Mg<sub>2</sub>Ag<sub>5</sub>Ni<sub>2</sub> (#187) by ML-DFT (r2SCAN) -> N(E<sub>F</sub>) 0.414 per eV per atom
CaLa<sub>2</sub>Y<sub>5</sub>Sc<sub>2</sub>Ir<sub>2</sub> (#129) by ML-DFT (r2SCAN) -> N(E<sub>F</sub>) 1.04 per eV per atom
Ta<sub>7</sub>MoN<sub>8</sub> (#225) by ML-DFT (r2SCAN) -> N(E<sub>F</sub>) 0.367 per eV per atom
V<sub>2</sub>Mo<sub>4</sub>Al<sub>3</sub>C<sub>3</sub> (#15) by ML-DFT (r2SCAN) -> N(E<sub>F</sub>) 0.569 per eV per atom
NiAlTe<sub>4</sub> (#71) by ML-DFT (r2SCAN) -> N(E<sub>F</sub>) 0.394 per eV per atom
Sr<sub>2</sub>AgIn<sub>4</sub>Pd<sub>3</sub> (#115) by ML-DFT (r2SCAN) -> N(E<sub>F</sub>) 0.493 per eV per atom
BaLa<sub>2</sub>Zn<sub>2</sub> (#127) by ML-DFT (r2SCAN) -> N(E<sub>F</sub>) 0.97 per eV per atom
Ba<sub>4</sub>In<sub>2</sub>N (#139) by ML-r²SCAN+rVV10 -> N(E<sub>F</sub>) 0.568 per eV per atom